Machine-learning estimates for real and hypothetical materials (not calculations)

Calculations on La4B [I41/amd] with ML-DFT-r2SCAN yield an interband imaginary permittivity ε″ at 1 eV of 46.

Calculations on Mg6ZrO8 [#225] (at 300 K) with ML-DFT-r2SCAN yield a heat-capacity-weighted phonon–phonon linewidth in per cent of frequency of 2.2.

Calculations on Sr3V3IrN7 [#166] with ML-DFT-r2SCAN yield a reflectance (λ = 550 nm) of 34 %.

Calculations on Li2PbO2 [#15] with ML-r2SCAN + spin-orbit coupling yield a hole-band spin splitting of 0.0 meV.